Surrogate-model predictions

Calculations on a pair made of indium incorporated on the zirconium sublattice and indium incorporated on the zirconium sublattice in HZO (HfZrO4) (space group Pc) (alloy in an ordered configuration) with surrogate HSE06 yield an association energy for neutral defects (energy cost of separating the pair) of 0.92 eV.
With ML-HSE06, we obtain for a pair made of silicon incorporated on the oxygen sublattice and the hydrogen interstitial in rutile (titanium dioxide) (remark: shallow levels aren't counted) a transition level (7+/5+) above Ev of 1.9 eV.
Calculations on silicon-vacancy-assisted migration of silicon-site manganese in 3C-silicon carbide (q=0) with ML-estimated HSE06 yield a migration barrier of 5.15 eV.
Calculations on interstitial zinc diffusion in gallium nitride (GaN) (q=0) with ML-estimated r²SCAN yield a migration barrier of 0.71 eV.